Machine-learning estimates, not calculations

Pa-3 PdAs2(111) on P63/mmc Li3P(10-10) by ML-r2SCAN+rVV10 (remark: this method failed a lab check: work of separation) -> work of separation 1.37 J/m²
Pm-3m HoTl(110) on P63mc MgTe(11-20) by ML-r2SCAN+rVV10 (remark: this method failed a lab check: work of separation) -> work of separation 0.85 J/m²
Sn(100)/MoSi2(101) (molybdenum disilicide type) by ML-r2SCAN+rVV10 (remark: this method has passed no lab check, and failed one on pairs that react) -> work of separation 1.67 J/m²
MgWO4(11-1) with a MgAu(100) overlayer by ML-r2SCAN+rVV10 (remark: this method failed a lab check: work of separation) -> work of separation 1.38 J/m²
TcP3(100) with a Ta(110) overlayer by ML-r2SCAN+rVV10 (remark: this method failed a lab check: work of separation) -> work of separation 4.14 J/m²
Cmcm LaRh(111) on Fm-3m Ni(100) by ML-r2SCAN+rVV10 -> work of separation 3.25 J/m²
Ir(110) with a 1T'-MoTe2(001) overlayer by ML-r2SCAN+rVV10 -> work of separation 1.97 J/m²
TiSi2(010) (Cmcm) with a Co2Si(101) overlayer by ML-r2SCAN+rVV10 -> work of separation 4.75 J/m²